{"compound": "4H-SiC covered by a-La0.8Mg0.2O1.4", "method": "ML-r2SCAN with hybrid band edges", "remark": "a learned potential made the glass; this method failed a lab check", "conduction band offset (CBO, La0.8Mg0.2O1.4 relative to 4H-SiC) [eV]": 0.18}
{"compound": "amorphous Sc0.8Ti0.2O1.16N0.29 on 4H-SiC", "method": "ML-r2SCAN with hybrid band edges", "remark": "a learned potential made the glass; this method failed a lab check", "conduction band offset (CBO, Sc0.8Ti0.2O1.16N0.29 relative to 4H-SiC) [eV]": -0.14}
{"compound": "GaN covered by a-BBiO3", "method": "ML-r2SCAN with hybrid band edges", "remark": "a learned potential made the glass; this method failed a lab check", "conduction band offset (CBO, BBiO3 relative to GaN) [eV]": 1.22}
{"compound": "Si covered by a-Si0.7La0.3O1.85", "method": "ML-r2SCAN with hybrid band edges", "remark": "a learned potential made the glass; this method failed a lab check", "conduction band offset (CBO, Si0.7La0.3O1.85 relative to Si) [eV]": 2.53}
{"compound": "amorphous AlPO3 on 4H-SiC", "method": "ML-r2SCAN with hybrid band edges", "remark": "a learned potential made the glass; this method failed a lab check", "conduction band offset (CBO, AlPO3 relative to 4H-SiC) [eV]": 2.79}
{"compound": "single-layer MoS2 covered by a-Ga0.8Ba0.2O0.85N0.37", "method": "ML-r2SCAN with hybrid band edges", "remark": "a learned potential made the glass; this method failed a lab check", "conduction band offset (CBO, Ga0.8Ba0.2O0.85N0.37 relative to MoS2) [eV]": 1.31}
{"compound": "4H-SiC covered by a-Zr0.6Sc0.4O1.8", "method": "ML-r2SCAN with hybrid band edges", "remark": "a learned potential made the glass; this method failed a lab check", "conduction band offset (CBO, Zr0.6Sc0.4O1.8 relative to 4H-SiC) [eV]": 0.40}
{"compound": "GaSb covered by a-Nb2Zr2O9", "method": "ML-r2SCAN with hybrid band edges", "remark": "a learned potential made the glass; this method failed a lab check", "conduction band offset (CBO, Nb2Zr2O9 relative to GaSb) [eV]": 1.04}
{"compound": "GaAs covered by a-GaTaO4", "method": "ML-r2SCAN with hybrid band edges", "remark": "a learned potential made the glass; this method failed a lab check", "conduction band offset (CBO, GaTaO4 relative to GaAs) [eV]": 1.31}
{"compound": "single-layer WSe2 covered by a-NbO1.52N0.65", "method": "ML-r2SCAN with hybrid band edges", "remark": "a learned potential made the glass; this method failed a lab check", "conduction band offset (CBO, Nb1O1.52N0.65 relative to WSe2) [eV]": -0.67}
{"compound": "single-layer WSe2 covered by a-Ti0.7Zr0.3O2", "method": "ML-r2SCAN with hybrid band edges", "remark": "a learned potential made the glass; this method failed a lab check", "conduction band offset (CBO, Ti0.7Zr0.3O2 relative to WSe2) [eV]": -0.08}
{"compound": "Ge covered by a-Sc0.8La0.2O1.5", "method": "ML-r2SCAN with hybrid band edges", "remark": "a learned potential made the glass; this method failed a lab check", "conduction band offset (CBO, Sc0.8La0.2O1.5 relative to Ge) [eV]": 2.73}
{"compound": "GaN covered by a-Si0.8Ba0.2O1.8", "method": "ML-r2SCAN with hybrid band edges", "remark": "a learned potential made the glass; this method failed a lab check", "conduction band offset (CBO, Si0.8Ba0.2O1.8 relative to GaN) [eV]": 3.20}
{"compound": "GaN covered by a-Hf0.8Ti0.2O2", "method": "ML-r2SCAN with hybrid band edges", "remark": "a learned potential made the glass; this method failed a lab check", "conduction band offset (CBO, Hf0.8Ti0.2O2 relative to GaN) [eV]": 1.38}
{"compound": "GaN covered by a-Hf2Pr2O7", "method": "ML-r2SCAN with hybrid band edges", "remark": "a learned potential made the glass; this method failed a lab check; 4f levels left out", "conduction band offset (CBO, Hf2Pr2O7 relative to GaN) [eV]": 1.74}
{"compound": "4H-SiC covered by a-Sc0.7Al0.3O1.5", "method": "ML-r2SCAN with hybrid band edges", "remark": "a learned potential made the glass; this method failed a lab check", "conduction band offset (CBO, Sc0.7Al0.3O1.5 relative to 4H-SiC) [eV]": 0.89}
{"compound": "Si covered by a-Hf0.8Ca0.2O1.8", "method": "ML-r2SCAN with hybrid band edges", "remark": "a learned potential made the glass; this method failed a lab check", "conduction band offset (CBO, Hf0.8Ca0.2O1.8 relative to Si) [eV]": 1.65}
{"compound": "amorphous Al1O1.09N0.27 on Si", "method": "ML-r2SCAN with hybrid band edges", "remark": "a learned potential made the glass; this method failed a lab check", "conduction band offset (CBO, Al1O1.09N0.27 relative to Si) [eV]": 1.29}
{"compound": "SiGe covered by a-Ta0.9Ti0.1O2.45", "method": "ML-r2SCAN with hybrid band edges", "remark": "a learned potential made the glass; this method failed a lab check", "conduction band offset (CBO, Ta0.9Ti0.1O2.45 relative to SiGe) [eV]": 0.88}
{"compound": "Si covered by a-Zr0.9Be0.1O1.9", "method": "ML-r2SCAN with hybrid band edges", "remark": "a learned potential made the glass; this method failed a lab check", "conduction band offset (CBO, Zr0.9Be0.1O1.9 relative to Si) [eV]": 1.16}
{"compound": "4H-SiC covered by a-Ti0.6Hf0.4O2", "method": "ML-r2SCAN with hybrid band edges", "remark": "a learned potential made the glass; this method failed a lab check", "conduction band offset (CBO, Ti0.6Hf0.4O2 relative to 4H-SiC) [eV]": -0.13}
{"compound": "Ge7Sn covered by a-Nb2O5", "method": "ML-r2SCAN with hybrid band edges", "remark": "a learned potential made the glass; this method failed a lab check", "conduction band offset (CBO, Nb2O5 relative to Ge7Sn) [eV]": 1.35}
{"compound": "single-layer MoS2 covered by a-Sc0.9Zn0.1O1.45", "method": "ML-r2SCAN with hybrid band edges", "remark": "a learned potential made the glass; this method failed a lab check", "conduction band offset (CBO, Sc0.9Zn0.1O1.45 relative to MoS2) [eV]": 2.77}
{"compound": "amorphous Zr0.7Ti0.3O2 on 4H-SiC", "method": "ML-r2SCAN with hybrid band edges", "remark": "a learned potential made the glass; this method failed a lab check", "conduction band offset (CBO, Zr0.7Ti0.3O2 relative to 4H-SiC) [eV]": -0.04}
{"compound": "4H-SiC covered by a-Sm0.9La0.1O1.5", "method": "ML-r2SCAN with hybrid band edges", "remark": "a learned potential made the glass; this method failed a lab check; 4f levels left out", "conduction band offset (CBO, Sm0.9La0.1O1.5 relative to 4H-SiC) [eV]": -0.34}
{"compound": "amorphous AlN on monolayer WS2", "method": "ML-r2SCAN with hybrid band edges", "remark": "a learned potential made the glass; this method failed a lab check", "conduction band offset (CBO, AlN relative to WS2) [eV]": 1.16}
{"compound": "single-layer WS2 covered by a-Si0.6P0.4O2.2", "method": "ML-r2SCAN with hybrid band edges", "remark": "a learned potential made the glass; this method failed a lab check", "conduction band offset (CBO, Si0.6P0.4O2.2 relative to WS2) [eV]": 2.63}
{"compound": "single-layer MoSe2 covered by a-Ti0.9Al0.1O1.95", "method": "ML-r2SCAN with hybrid band edges", "remark": "a learned potential made the glass; this method failed a lab check", "conduction band offset (CBO, Ti0.9Al0.1O1.95 relative to MoSe2) [eV]": 0.05}
{"compound": "Si covered by a-B0.9Ga0.1O1.5", "method": "ML-r2SCAN with hybrid band edges", "remark": "a learned potential made the glass; this method failed a lab check", "conduction band offset (CBO, B0.9Ga0.1O1.5 relative to Si) [eV]": 3.15}
{"compound": "single-layer MoS2 covered by a-Fe0.6Ti0.4O1.7", "method": "ML-r2SCAN with hybrid band edges", "remark": "a learned potential made the glass; this method failed a lab check", "conduction band offset (CBO, Fe0.6Ti0.4O1.7 relative to MoS2) [eV]": 0.78}
{"compound": "InAlAs2 covered by a-ZrO2", "method": "ML-r2SCAN with hybrid band edges", "remark": "a learned potential made the glass; this method failed a lab check", "conduction band offset (CBO, ZrO2 relative to InAlAs2) [eV]": 1.28}
{"compound": "amorphous Mg2Ga2O5 on GaN", "method": "ML-r2SCAN with hybrid band edges", "remark": "a learned potential made the glass; this method failed a lab check", "conduction band offset (CBO, Mg2Ga2O5 relative to GaN) [eV]": 0.61}